{"compound": "CaMgTl2I2O12", "space_group": "P312, no. 149", "system": "interstitial Ba atom (Ba_i), in the growth that favours it most", "method": "ML-r²SCAN with HSE06 band edges", "remark": "further charges may be stable", "formation energy for E_F in the middle of the band gap [eV]": 2.80}
{"compound": "non-crystalline TeO2–SrO (53 mol% TeO2, 47 mol% SrO)", "method": "an ML model of a learned potential", "mass density [g/cm³]": 4.52}